ML estimates

According to ML-r²SCAN, the (10-14) face of CaSn(AlO3)2 (R-3) has an ionization energy of 6.45 eV. At the ML-r²SCAN+rVV10 with HSE06 band edges level, a film of tetragonal RbN3 (001) on orthorhombic Bi2GeO5 (110), fit 2 shows a valence offset (film less substrate) of 0.36 eV. At the ML-r²SCAN level, MgMn4Sn6 (I-42m) shows a plasma frequency of 2.34 eV. At the ML-r²SCAN+rVV10 level, Fm-3m K2SiF6(110) on I4/mmm KAgO(101), fit 2 (remark: this method failed a lab check) shows a work of separation of 0.33 J/m². According to ML-r²SCAN+U, Sr6Mn3CuI4O8 (P-1) has an electron effective mass of 2.00 electron masses. According to ML-r²SCAN+rVV10 with HSE06 band edges, R-3 Mo3Te4(11-20) on P21/m ZrS3(001) (remark: this method failed a lab check) has an electron barrier of 0.50 eV. At the ML-HSE level, LaAlN2 (P1) shows a static dielectric constant of 22.3. At the ML-HSE level, K3Na4Lu7SnO16 (R3m) shows an electronic permittivity of 3.15. According to ML-r²SCAN+rVV10, the (010) face of ordered Zn0.5Hg0.5Se (Pmn21) has an ionization energy of 5.68 eV. According to ML-r²SCAN+U, the (001) face of BiCuMnGeO6 (Pnma) (from the bulk band edges) has an ionization energy of 5.79 eV. According to ML-r²SCAN+D3, amorphous GeSiAsTeSe (atomic ratio Ge:Si:As:Te:Se = 29:15:14:7:35) (remark: a learned potential made the glass) has a formation energy of -0.09 eV/atom. According to ML-r²SCAN+rVV10, the (110) face of TaAs4 (C2/c) has a work function of 4.82 eV. At the ML-GGA-PBEsol level, K2Na5Sn2BiO8 (P21/m) shows an estimated band gap of 1.43 eV. According to ML-r²SCAN, the (001) face of Tb3Si2Cl3O7 (P21) (from the bulk band edges) (remark: 4f levels left out) has an ionization energy of 7.94 eV. According to ML-r²SCAN, HfMn3Ta4GeSb3 (R3m) has a phonon-limited resistivity at 300 K of 74 μΩ cm. According to ML-r²SCAN, a dilute solid solution of sulfur in wolfram (Im-3m) has a heat of solution from its element of 2.77 eV.